A fitted model's guesses for real and hypothetical materials (not first-principles results):

Q: What does ML-r2SCAN+rVV10 give for β-ZrI2?
A: The energy spacing of the two uppermost valence bands is 0.213 eV.

Q: What does ML-r2SCAN+rVV10 give for Rb2BaSiSe4 (space group I-42m)?
A: The energy spacing of the two uppermost valence bands is 0.023 eV.

Task: estimate the ML-DFT-r2SCAN result for Sm4Ba3O9 (space group C2/m).
Answer: energy spacing of the two uppermost valence bands 0.008 eV

Q: What does ML-DFT-r2SCAN give for MgSiNiGeO6 (space group P21/m)?
A: The energy spacing of the two uppermost valence bands is 0.004 eV.

Q: What does ML-DFT-r2SCAN give for Zr4Ba4RbN8F (space group P4/nmm)?
A: The energy spacing of the two uppermost valence bands is 0.000 eV.

Task: estimate the ML-r2SCAN+rVV10 result for N22H16O (space group P-1).
Answer: energy spacing of the two uppermost valence bands 0.012 eV

Task: estimate the ML-r2SCAN+rVV10 result for Li2TeSeS2 (space group Cmc21).
Answer: energy spacing of the two uppermost valence bands 0.055 eV

Q: What does ML-DFT-r2SCAN give for ScZnAg3Se4 (space group P-43m)?
A: The energy spacing of the two uppermost valence bands is 0.003 eV.